Estimates for ideal, clean interfaces

Nb5N6 (0001)/neodymium antimonide (100) by ML-estimated r²SCAN+rVV10 => ideal work of separation 1.6 J m⁻²
P-4m2 AlInAs2(001) [zincblende (100)] on Fm-3m LaP(100) by ML-estimated r²SCAN+rVV10 => ideal work of separation 1.1 J m⁻²
Fm-3m ZrB12(100) on Fd-3m MgSc2S4(100) by ML-estimated r²SCAN+rVV10 (remark: this method failed a lab check: work of separation) => ideal work of separation 1.1 J m⁻²
beryllium (0001) coating on Re-terminated rhenium diboride-structured rhenium diboride (0001) by ML-estimated r²SCAN+rVV10 (remark: this method has passed no lab check, and failed one on pairs that react) => ideal work of separation 5 J m⁻²
Li2AgSb (110)/Ca3SiO (100) by ML-estimated r²SCAN+rVV10 => ideal work of separation 1 J m⁻²
Nb3B2 (110)/copper (111) by ML-estimated r²SCAN+rVV10 => ideal work of separation 3.6 J m⁻²
I4/mmm In(110) on Immm Li2PdO2(001) by ML-estimated r²SCAN+rVV10 (remark: this method failed a lab check: work of separation) => ideal work of separation 0.5 J m⁻²
ruthenium aluminide (110)/zirconium monosilicide (010) by ML-estimated r²SCAN+rVV10 => ideal work of separation 3.8 J m⁻²
barium sulfide (100)/Ba2PdF6 (100) by ML-estimated r²SCAN+rVV10 => ideal work of separation 0.9 J m⁻²
R-3c LaCuO3(11-20) on Fm-3m CaSe(100) by ML-estimated r²SCAN+rVV10 (remark: this method failed a lab check: work of separation) => ideal work of separation 1.2 J m⁻²
scandium monosilicide (010)/ruthenium monosilicide (110) by ML-estimated r²SCAN+rVV10 (remark: this method failed a lab check: work of separation) => ideal work of separation 3 J m⁻²
P-31c Ti3O(10-10) on I4/mmm WSi2(110) by ML-estimated r²SCAN+rVV10 => ideal work of separation 3.7 J m⁻²
red lead (110)/SrIn2P2 (0001) by ML-estimated r²SCAN+rVV10 => ideal work of separation 1.3 J m⁻²
Bi2TeO6 (110)/copper gallium oxide (01-12) by ML-estimated r²SCAN+rVV10 => ideal work of separation 1 J m⁻²
lead chloride (100)/tetragonal barium titanate (100) by ML-estimated r²SCAN+rVV10 => ideal work of separation 0.4 J m⁻²
R-3m CuCrO2(1-102) on Pmc21 ScAlN2(100) [wurtzite (11-20)] by ML-estimated r²SCAN+rVV10 => ideal work of separation 1.5 J m⁻²
R-3m Ti5Al2C3(0001) on P6/mmm YSi2(10-11) by ML-estimated r²SCAN+rVV10 => ideal work of separation 3.5 J m⁻²
copper (110)/HoNiSb (110) by ML-estimated r²SCAN+rVV10 (remark: this method failed a lab check: work of separation) => ideal work of separation 2.6 J m⁻²
yttrium platinum antimonide (100)/MgSe2 (100) by ML-estimated r²SCAN+rVV10 => ideal work of separation 1.2 J m⁻²
P63/mmc Hf(10-11) on P63/mmc Ti(0001) by ML-estimated r²SCAN+rVV10 => ideal work of separation 3.9 J m⁻²
tin(IV) fluoride (001)/thorium oxytelluride (001) by ML-estimated r²SCAN+rVV10 => ideal work of separation 0.6 J m⁻²
disilicon dinitride oxide (110)/tin selenide (100) [Pnma] by ML-estimated r²SCAN+rVV10 => ideal work of separation 1.1 J m⁻²
Pm-3m ErMg(110) on P63/mmc Ti3Al(10-10) by ML-estimated r²SCAN+rVV10 => ideal work of separation 2.8 J m⁻²
hafnium nitride (100)/Ca3PN (100) by ML-estimated r²SCAN+rVV10 (remark: this method failed a lab check: work of separation) => ideal work of separation 1.8 J m⁻²